Si<sub>5</sub>In<sub>4</sub> (P6<sub>3</sub>/mcm, #193) by ML-r2SCAN meta-GGA → estimated energy band gap 0.00 eV
Bi<sub>2</sub>ZnO<sub>4</sub> (C2/m, #12), (40-1) surface plane by ML-r2SCAN meta-GGA → surface energy per unit area 0.36 J/m^2
bilayer NbGeI by ML-r2SCAN+rVV10 (remark: this method failed a lab check) → ideal work of separation 0.311 J/m^2
LiCd<sub>2</sub>Zn<sub>2</sub>As<sub>3</sub> (R-3m, #166) by ML-r2SCAN meta-GGA → ΔH<sub>f</sub> -0.31 eV/atom
Cu<sub>2</sub>NiWSe<sub>6</sub> (P1, #1) by ML-r2SCAN+rVV10 → estimated energy band gap 0.00 eV
Nb<sub>3</sub>WRh<sub>4</sub> (Pmmm, #47), niobium–tungsten anti-site defect pair, charge: 0 by ML-r2SCAN meta-GGA → swap energy ΔE<sub>swap</sub> for two nearby atoms -0.16 eV
GdPtSb (F-43m, #216), (210) surface plane by ML-r2SCAN meta-GGA → surface energy per unit area 1.24 J/m^2
crystalline PdSr/amorphous Al<sub>2</sub>O<sub>3</sub> gate stack, interfacial oxygen 7 nm⁻² by ML-r2SCAN meta-GGA (remark: a learned potential made the glass) → work of separation with slabs frozen at the interface geometry 2.58 J/m^2